VSrO3F (102) surface [Pm, monoclinic], from the bulk band edges
functional: ML-DFT (r2SCAN)
IP: 7.2 eV

CuAg2KTe2 [C2/m, monoclinic]
functional: ML-r²SCAN+rVV10
predicted bandgap: 0.5 eV

AlB3C3 [C2/m], Al vacancy
functional: ML-hybrid DFT (HSE06)
remark: further charges may be stable
acceptor level (0/-1) above Ev: 0.4 eV

a-GeAsSe (atomic ratio Ge:As:Se = 7:22:71)
functional: ML-r²SCAN+rVV10
remark: a learned potential made the glass
energy of formation ΔEf: 0.0 eV per atom

Mo (110) on top of NbC (001)
functional: ML-r²SCAN+rVV10
remark: this method failed a lab check
interfacial cleavage energy: 3.8 J/m²

CaNa2GeO4 [Pc, monoclinic]
functional: ML-DFT (r2SCAN)
r2SCAN high-frequency relative permittivity: 2.7

BaAlSbTe [R3m]
functional: ML-r²SCAN+rVV10
isotopically pure average lattice thermal conductivity at 300 K (r2SCAN, BTE): 4 W/(m·K)

CaNa2F6 [P-1]
functional: ML-r²SCAN+rVV10 and HSE06
clamped-ion dielectric permittivity ε(∞): 2.3

LaMg3Si3 (103) surface [Pnma, orthorhombic]
functional: ML-DFT (r2SCAN)
vacuum work function: 3.6 eV

Zr3PbC2Bi [P2/m], (100) surface
functional: ML-DFT (r2SCAN)
energy of sulfur adsorption with the regularized-restored SCAN (r²SCAN) functional: -0.4 eV

Bi2SnCa2Cs4O9 [P-1, triclinic]
functional: ML-DFT (r2SCAN)
ΔEf: -1.9 eV per atom

largely disordered HfPb/a-SiO2
functional: ML-DFT (r2SCAN)
remark: a learned potential made the glass; this method failed a lab check
effective metal work function: 4.0 eV

GaInBaTe2S2 [C2/m, monoclinic]
functional: ML-r²SCAN+rVV10
shear modulus: 15 GPa

Bi(0001) on C-ended W2C(110) (ζ-Fe2N structure)
functional: ML-r²SCAN+rVV10
remark: this method failed a lab check
interfacial cleavage energy: 1.0 J/m²

MgFe3P8O16 [P-4m2]
functional: ML-hybrid DFT (HSE06)
clamped-ion dielectric permittivity ε(∞): 3.2

amorphous Ge23Se51Te26
functional: an ML model of a learned potential
density (d): 4.4 g/cm³

GaSe (0001) [P-6m2]/SrV2O6 (100) [Pnma]
functional: ML-r²SCAN+rVV10 with HSE06 band edges
Ev(film) - Ev(substrate): 3.8 eV

Bi [R-3m, rhombohedral], isolated Zn impurity
functional: ML-r²SCAN+rVV10
enthalpy of solution from the pure element: 0.9 eV

TaTcOsGe [F-43m]
functional: ML-r²SCAN+rVV10
unscreened plasma frequency: 1.4 eV

Be in Al at 850 K
functional: ML-DFT (r2SCAN)
free energy of grain boundary segregation: -0.4 eV

VLaO4 [Cmcm, orthorhombic], vanadium antisite on the lanthanum site
functional: ML-r²SCAN with HSE06 band edges
remark: further charges may be stable
acceptor level (0/-1) above Ev: 3.8 eV

AlGaTbNdS6 [P21, monoclinic]
functional: ML-hybrid DFT (HSE06)
static dielectric constant κ: 16

Ga2SiO5 (010) surface [I222, orthorhombic]
functional: ML-DFT (r2SCAN)
surface formation energy: 1.1 J/m²

BiAl3Ti3Y2Te6 [Cm, monoclinic]
functional: ML-DFT (r2SCAN)
unscreened plasma frequency: 1.4 eV

Bi2La2O7 [P21, monoclinic]
functional: ML-DFT (r2SCAN)
clamped-ion dielectric permittivity ε(∞): 5.4

amorphous Si55Y45 oxide
functional: ML-DFT (r2SCAN)
remark: a learned potential made the glass
per-atom formation energy: -3.3 eV per atom

Au6K4S5 [P-62c, hexagonal], at 300 kelvin
functional: ML-r²SCAN+rVV10
monoisotopic lattice thermal conductivity: 0.6 W/(m·K)

KRb3Al4W8O32 [P321], (0001) surface
functional: ML-DFT (r2SCAN)
IP: 6.6 eV

Ge/Ge0.0625Si0.9375 heterojunction, coherently strained to (001)-oriented In0.1875Al0.8125P
functional: ML-HSE06 + SOC
remark: this method failed a lab check
Ev(first layer) - Ev(second layer): 0.8 eV

WMnIr6 [P4/mmm], (001) surface
functional: ML-DFT (r2SCAN)
surface formation energy: 3.0 J/m²

NiTeO3 [Pnma]
functional: ML-DFT (r2SCAN)
shear modulus: 64 GPa

Sc3Ta3V9NiIr8 [P-3m1]
functional: ML-DFT (r2SCAN)
bulk modulus B0: 225 GPa